## Au(001)/ThO2(110) (fluorite structure) interface
ML-r²SCAN+rVV10 with HSE06 band edges results
barrier height ΦBn: 4.0 eV

## Y3GeS2 (#152), neutral Ge vacancy, Ge-rich chemical potentials
ML-r²SCAN+rVV10 results
formation energy E_f: 2.8 eV

## lanthanum rhodium hafnium oxide (LaRhHfO6) (#149)
ML-r2SCAN results
me*: 10 mₑ

## Bi2Ir5Zn3 (Cmc21)
ML-r2SCAN results
resistivity ρ at 300 K: 76 uOhm cm

## Ta2VIn3Pd6O18 (#14)
ML-r²SCAN+U results
remark: without LO-TO splitting
highest phonon wavenumber at q = 0 (without LO–TO splitting): 786 1/cm

## barium magnesium oxide (BaMgO2) (#63), substitutional K on the Ba site, growth conditions giving the lowest defect formation energy
ML-r²SCAN with HSE06 band edges results
remark: further charges may be stable
midgap formation energy: -0.6 eV

## a-SiO2/(Mo,Hg)Ox/a-HfO2 (Mo:Hg = 75:25 in the interlayer)
ML-r2SCAN results
remark: a learned potential made the glass; this method failed a lab check; the HfO2 is largely crystalline
ΔVth: -0.53 V

## intermetallic Ca2Rh2InSn3(51-1) (#8)
ML-r2SCAN results
surface energy per unit area: 0.9 J m-2

## RhRu2O6 (Pnnm), Rh and Ru on each other's sites, charge: 0
ML-r2SCAN results
ΔE for site exchange of a nearby atom pair: 0.1 eV

## Pm-3m LaMg(100) on Pm-3m NdZn(100), fit 4
ML-r²SCAN+rVV10 results
remark: this method failed a lab check
work per unit area to separate the interface into two free surfaces: 2.3 J m-2

## Sn (I41/amd), dilute Al solute
ML-r2SCAN results
heat of solution ΔH_sol from the pure element: 0.4 eV

## Lu2Fe4Co3Si5C2 (#115)
ML-r2SCAN results
ΔHf: -0.4 eV/atom